Estimates for ideal, clean interfaces

cubic LaRu2 (111)/orthorhombic Si2N2O (100)
functional: ML-r²SCAN+rVV10
remark: this method failed a lab check: work of separation
work of separation: 3.2 J/m²

tetragonal YSi2 (001)/orthorhombic Pb2OClF (010)
functional: ML-r²SCAN+rVV10
remark: this method failed a lab check: work of separation
work of separation: 0.65 J/m²